Surrogate-model predictions

{"compound": "Ni3S2(10-11) (R32) with a WB(112) (I4_1/amd) overlayer", "method": "surrogate r2SCAN+rVV10", "work per unit area to separate the interface into two free surfaces [J m-2]": 2.4}
{"compound": "Sr2NBr(10-14) (R-3m) with a WTe2(001) (Pmn2_1) overlayer", "method": "surrogate r2SCAN+rVV10", "remark": "this method failed a lab check: work of separation", "work per unit area to separate the interface into two free surfaces [J m-2]": 0.5}
{"compound": "Pm-3m PdCu3(110) on Cmcm ZrGe2(001)", "method": "surrogate r2SCAN+rVV10", "work per unit area to separate the interface into two free surfaces [J m-2]": 2.8}
{"compound": "TiAl3(001) (I4/mmm) with a NiSb(10-10) (P6_3/mmc) overlayer", "method": "surrogate r2SCAN+rVV10", "work per unit area to separate the interface into two free surfaces [J m-2]": 2.3}
{"compound": "NbAs(001) (I4_1md) with a Co2FeAl(100) (Fm-3m) overlayer", "method": "surrogate r2SCAN+rVV10", "work per unit area to separate the interface into two free surfaces [J m-2]": 4.5}
{"compound": "AlN(11-20) (P6_3mc) with a SnNb2O6(100) (C2/c) overlayer", "method": "surrogate r2SCAN+rVV10", "work per unit area to separate the interface into two free surfaces [J m-2]": 1.2}
{"compound": "Fm-3m ZrB12(111) on P63/mmc LiO(0001)", "method": "surrogate r2SCAN+rVV10", "remark": "this method failed a lab check: work of separation", "work per unit area to separate the interface into two free surfaces [J m-2]": 1}
{"compound": "Si3N4(10-10) (P31c) with a Ta3S2(010) (Aem2) overlayer", "method": "surrogate r2SCAN+rVV10", "remark": "this method failed a lab check: work of separation", "work per unit area to separate the interface into two free surfaces [J m-2]": 1.3}
{"compound": "TiH2(101) (I4/mmm) with a CaTi2O4(001) (Cmcm) overlayer", "method": "surrogate r2SCAN+rVV10", "work per unit area to separate the interface into two free surfaces [J m-2]": 1.6}
{"compound": "I4/mmm TiGa3(001) on F-43m GaAs(100)", "method": "surrogate r2SCAN+rVV10", "remark": "this method failed a lab check: work of separation", "work per unit area to separate the interface into two free surfaces [J m-2]": 1.8}
{"compound": "P6322 Ni3N(0001) on Fm-3m BaF2(111)", "method": "surrogate r2SCAN+rVV10", "remark": "this method failed a lab check: work of separation", "work per unit area to separate the interface into two free surfaces [J m-2]": 0.8}
{"compound": "TiAl(110) (P4/mmm) with a Pt(110) (Fm-3m) overlayer", "method": "surrogate r2SCAN+rVV10", "work per unit area to separate the interface into two free surfaces [J m-2]": 5.5}
{"compound": "CrB(021) (Cmcm) with an Ag(100) (Fm-3m) overlayer", "method": "surrogate r2SCAN+rVV10", "work per unit area to separate the interface into two free surfaces [J m-2]": 2.8}
{"compound": "P63/mmc Os(10-10) on Im-3m Fe(110)", "method": "surrogate r2SCAN+rVV10", "work per unit area to separate the interface into two free surfaces [J m-2]": 5.2}
{"compound": "P4/mmm MnPd(001) on P4/mmm Ba2Nb5O9(001)", "method": "surrogate r2SCAN+rVV10", "work per unit area to separate the interface into two free surfaces [J m-2]": 2.5}
{"compound": "CuAu(101)/OsB2(210) interface", "method": "surrogate r2SCAN+rVV10", "remark": "this method has passed no lab check, and failed one on pairs that react", "reversible work per unit area to separate the interface into two free surfaces [J m-2]": 2.7}
{"compound": "P63/mmc PtSn(10-10) on Cmce P(010)", "method": "surrogate r2SCAN+rVV10", "remark": "this method failed a lab check: work of separation", "work per unit area to separate the interface into two free surfaces [J m-2]": 0.5}
{"compound": "R-3m Pt2Te3(0001) on P63/mmc C(0001)", "method": "surrogate r2SCAN+rVV10", "work per unit area to separate the interface into two free surfaces [J m-2]": 0.3}
{"compound": "AgMg(110)/HfGeO4(001) interface", "method": "surrogate r2SCAN+rVV10", "remark": "this method failed a lab check: a work of adhesion's change between two substrates", "reversible work per unit area to separate the interface into two free surfaces [J m-2]": 1.5}
{"compound": "F-43m ZnS(100) on P-6m2 GaSe(0001)", "method": "surrogate r2SCAN+rVV10", "work per unit area to separate the interface into two free surfaces [J m-2]": 0.2}
{"compound": "Cr(110)/ZnTiO3(10−14) interface", "method": "surrogate r2SCAN+rVV10", "remark": "this method failed a lab check: a work of adhesion's change between two substrates", "reversible work per unit area to separate the interface into two free surfaces [J m-2]": 2.3}
{"compound": "VB2(10-11) (P6/mmm) with a HoTl(111) (Pm-3m) overlayer", "method": "surrogate r2SCAN+rVV10", "work per unit area to separate the interface into two free surfaces [J m-2]": 2.5}
{"compound": "P6/mmm ThNi2(10-11) on R-3m CaCN2(01-12)", "method": "surrogate r2SCAN+rVV10", "remark": "this method failed a lab check: work of separation", "work per unit area to separate the interface into two free surfaces [J m-2]": 1.1}
{"compound": "SiC2N4(111) (Pn-3m) with a HfMo2(111) (Fd-3m) overlayer", "method": "surrogate r2SCAN+rVV10", "remark": "this method failed a lab check: work of separation", "work per unit area to separate the interface into two free surfaces [J m-2]": 2.3}